Mo3V gate electrode on ZrO2, with 7 O/nm² at the interface by ML-DFT-r2SCAN (remark: a learned potential made the glass) => work per unit area to separate the interface without relaxation 2.92 J m⁻²
crystalline Ta3HfN4 on amorphous SiO2 by ML-DFT-r2SCAN (remark: a learned potential made the glass) => work per unit area to separate the interface without relaxation 0.54 J m⁻²
largely disordered La3Cr on amorphous Al2O3 by ML-DFT-r2SCAN (remark: a learned potential made the glass) => work per unit area to separate the interface without relaxation 3.64 J m⁻²
Bi3Pt gate electrode on Al2O3 by ML-DFT-r2SCAN (remark: a learned potential made the glass) => work per unit area to separate the interface without relaxation 0.17 J m⁻²
largely disordered Sc on amorphous Al2O3 with 4.5 O/nm² between them by ML-DFT-r2SCAN (remark: a learned potential made the glass) => work per unit area to separate the interface without relaxation 3.77 J m⁻²
NbRe on amorphous Al2O3 by ML-DFT-r2SCAN (remark: a learned potential made the glass) => work per unit area to separate the interface without relaxation 2.70 J m⁻²
Ba3Y gate electrode on ZrO2 by ML-DFT-r2SCAN (remark: a learned potential made the glass) => work per unit area to separate the interface without relaxation 3.31 J m⁻²
crystalline Ta3YN4 gate electrode on HfO2 by ML-DFT-r2SCAN (remark: a learned potential made the glass) => work per unit area to separate the interface without relaxation 1.83 J m⁻²
HfSi3 on amorphous HfO2 with 7 O/nm² between them by ML-DFT-r2SCAN (remark: a learned potential made the glass) => work per unit area to separate the interface without relaxation 2.98 J m⁻²
crystalline Ru3W gate electrode on ZrO2 by ML-DFT-r2SCAN (remark: a learned potential made the glass) => work per unit area to separate the interface without relaxation 2.26 J m⁻²
Fe3Cr gate electrode on Al2O3 by ML-DFT-r2SCAN (remark: a learned potential made the glass) => work per unit area to separate the interface without relaxation 2.13 J m⁻²
crystalline TaLuC2 on amorphous ZrO2 with 2 O/nm² between them by ML-DFT-r2SCAN (remark: a learned potential made the glass) => work per unit area to separate the interface without relaxation 4.13 J m⁻²
crystalline W3ZrN4 gate electrode on SiO2 by ML-DFT-r2SCAN (remark: a learned potential made the glass) => work per unit area to separate the interface without relaxation 0.74 J m⁻²
AuTc gate electrode on HfO2 by ML-DFT-r2SCAN (remark: a learned potential made the glass) => work per unit area to separate the interface without relaxation 0.78 J m⁻²
Ba3Al on amorphous Al2O3 by ML-DFT-r2SCAN (remark: a learned potential made the glass) => work per unit area to separate the interface without relaxation 2.32 J m⁻²
largely disordered TaBa gate electrode on Al2O3, with 4.5 O/nm² at the interface by ML-DFT-r2SCAN (remark: a learned potential made the glass) => work per unit area to separate the interface without relaxation 2.44 J m⁻²